Bi6In4Sb7Te9P8 [Cc], (13-1) surface by ML-PBEsol → E_surf 0.33 J/m2
Pt3FeCa2Si4 [P-4m2], (112) surface by ML-r2SCAN → vacuum work function 4.03 eV
Sn2Al3F17 [C2] by ML-HSE06 → estimated energy gap 6.85 eV
Ga4Ge3SeS2 [P1] by ML-r2SCAN+rVV10 (remark: without LO-TO splitting) → highest optical phonon frequency at Γ 338 cm⁻¹
NbPdAgO4 [I4/mmm] by ML-r2SCAN → estimated energy gap 0.06 eV
AgLaC2O6 [Pmc21], (001) surface by ML-r2SCAN+rVV10 → E_surf 0.72 J/m2
double perovskite Ba2LiIO6, neutral O monovacancy (VO), O-rich by ML-r2SCAN → ΔEf 2.24 eV
Ba2Zn2Al [C2/m] by ML-r2SCAN → estimated energy gap 0.00 eV
LaGaO3(100) grown on SrAgP(10-10) by ML-r2SCAN+rVV10 (remark: this method failed a lab check) → W_sep 0.83 J/m2
AlTi4Si7 [I212121] by ML-r2SCAN → mean linear CTE at 300 K 9.3 ppm/°C
PtFeTi2Sb2 [I-42d] by ML-r2SCAN → electron band mass 1.41 m_e
amorphous IrSiP (atomic ratio Ir:Si:P = 38:55:7) by ML-r2SCAN (remark: a learned potential made the glass) → formation energy per atom -0.41 eV atom⁻¹
Ca6TeO5 [C2/m], La on Ca's site by ML-HSE06 (remark: further charges may be stable) → donor level (+1/0) above Ev 3.20 eV
PaO(CO3)(OH) [P21] by ML-r2SCAN+rVV10 → heat of formation -2.38 eV atom⁻¹
Sc5Os2 [C2/c], (20-1) surface by ML-r2SCAN → E_surf 1.47 J/m2
IrMg on amorphous ZrO2 by ML-r2SCAN (remark: a learned potential made the glass; this method failed a lab check) → gate electrode EWF 3.65 eV
rhombohedral CuAlO2(01-12) covered by WSi2(001) by ML-r2SCAN+rVV10 with HSE06 band edges (remark: this method failed a lab check) → φBn 1.48 eV
GaAs/InAsP (18.75% P) heterojunction on InP(001) by ML-HSE06 with spin–orbit coupling (remark: this method failed a lab check) → conduction band step from GaAs to InAs0.8125P0.1875 -0.29 eV
PbHfO3/KTaO3 heterojunction on PrScO3(001) by an ML model of a dielectric-dependent hybrid with spin–orbit coupling (remark: this method failed a lab check) → conduction band step from PbHfO3 to KTaO3 -0.50 eV
Mg2O3 [P-4m2], (111) surface by ML-r2SCAN → E_surf 0.97 J/m2
Ga2Ca3P4 [C2/c], Ga-site Os (OsGa) by ML-HSE06 (remark: further charges may be stable) → acceptor level (0/-1) above Ev 0.98 eV
Sn2Zr3Se8 [C2/m], H at an interstitial site (H_i) by ML-HSE06 (remark: further charges may be stable) → donor level (+1/0) above Ev 0.88 eV
IrYSO6 [Pna21], (310) surface by ML-RPBE → RPBE ΔE_ads(*H) -1.03 eV
AsON [I212121] by ML-r2SCAN → mh 1.69 m_e